{"formula": "MgAg4Al2", "sg": "I4/mmm", "xc": "ML-r²SCAN", "plasma energy ħω_p [eV]": 6.3}